Surrogate-model predictions

Calculations on Fm-3m Pd(110) on Fddd InOF(011) with ML-r2SCAN+rVV10 (remark: this method failed a lab check: work of separation) yield a work of separation of 1.26 J m⁻².
With ML-r2SCAN+rVV10, we obtain for a Pnma Ca2Ge(011)/I41/amd TiO2(101) stack a work of separation of 1.67 J m⁻².
Calculations on a P6422 TaSi2(10-10)/Fm-3m RbCl(110) stack with ML-r2SCAN+rVV10 (remark: this method failed a lab check: work of separation) yield a work of separation of 0.99 J m⁻².
Calculations on a P42/mnm TaO2(100)/Cmcm BaZnOS(110) stack with ML-r2SCAN+rVV10 (remark: this method failed a lab check: work of separation) yield a work of separation of 0.81 J m⁻².
Calculations on R3m Sb2TeSe2(0001) on Fm-3m ThO2(111) with ML-r2SCAN+rVV10 yield a work of separation of 0.43 J m⁻².
Calculations on P21 HfZrO4(10-2) [ferroelectric hafnia (210)] on P3121 AlPO4(10-10) with ML-r2SCAN+rVV10 yield a work of separation of 1.57 J m⁻².
With ML-r2SCAN+rVV10, we obtain for a Fm-3m Cu(100)/Fm-3m AgBr(100) stack (remark: this method failed a lab check: work of separation) a work of separation of 1.24 J m⁻².
Calculations on Fm-3m TiC(100) on P4/mmm FeNi(001) with ML-r2SCAN+rVV10 yield a work of separation of 3.64 J m⁻².
Calculations on a P63/mmc Ti(0001)/Im-3m Ta(110) stack with ML-r2SCAN+rVV10 yield a work of separation of 4.73 J m⁻².
With ML-r2SCAN+rVV10, we obtain for R-3m RbLaSe2(0001) on R-3m RbLuO2(10-14) a work of separation of 0.42 J m⁻².
Calculations on a Fm-3m BaO(100)/P-1 CaGe2O5(10-1) stack with ML-r2SCAN+rVV10 yield a work of separation of 0.93 J m⁻².
With ML-r2SCAN+rVV10, we obtain for an I4/mmm TaNi2(001)/I4/mmm TiAl3(001) stack a work of separation of 4.16 J m⁻².